Estimates, from a fitted model

Columns: ML-estimated highest Raman-active frequency [cm⁻¹]; ML-estimated average volume per atom [Å^3]; ML-estimated Debye temperature [K]; ML-estimated volume modulus [GPa]
HfTeS = 300 26 193 35.5
Nb2Cd3CoO9 = 770 12.0 401 160
Li0.66Na0.7Ni0.79O = 670 12.5 408 60
Bi2ClS4Tm = 300 24 216 49.7
Dy2OSe2 = 420 21 255 85
CsCdCO3F = 1500 16.0 270 58
Lu2OS2 = 500 18.5 290 105
Zn0.85Fe0.15Na2GeO4 (I-42m) = 770 13.5 381 75
Ta0.4934Nb0.5Cr0.012Ga0.9866Mo0.008O4 = 880 11.2 509 202
CdCr1.5Sc0.5S4 = 380 19.6 304 94
BaBPO = 1500 20 300 50
CaGaSnF (P3m1) = 320 21 268 55
Si0.97Ge0.03 = 520 20 605 94
TlMg3 = 240 23 224 39.6
Bi1.47Sm0.53Te3 = 140 33 166 38.9
GeO0.6Te1.4 = 700 28 170 20.4